Calculated results with some random noise added

Q: What does approximate DFT-r2SCAN give for S migration by the vacancy mechanism in InGaAs2 in P-4m2 (ordered zinc-blende, on As's site, paired with a vacancy of As, charge +2) (remark: The search reached its limit of time before it had tried every likely hop, so a lower path is likelier than usual; The guest and the vacancy have formal charges of one sign, so they may repel, and be kept together only by the definition)?
A: The energy barrier for migration along [0 1 0] is 2.26 eV.

Task: estimate the approximate DFT-r2SCAN result for N diffusing interstitially in ZnSe in F4̄3m (zinc-blende, singly positive, unpaired electrons: 2) (remark: If the spin changes on the way, to 0 unpaired electrons, the barrier in r2SCAN could be as low as 0.99 eV; If the spin changes on the way, to 0 unpaired electrons, the barrier in HSE06 could be as low as 1.06 eV; In r2SCAN, in the smaller cell, this record's own spin lies at only 0.99 eV at the highest saddle of the path with 0 unpaired electrons).
Answer: 3D migration barrier 1.89 eV

Q: What does approximate DFT-r2SCAN give for migration of the Zr_Ni–Vac_Ni pair in NiSi₂ in Fm3̄m (fluorite-type) (remark: In r2SCAN the search met a form with two or more host atoms on other elements' sites, 2.4 eV under the path's top; The r2SCAN search in 96 sites also met a path whose top is at only about 3.2 eV)?
A: The Em (along [0 1 1] and possibly other directions) is 2.95 eV.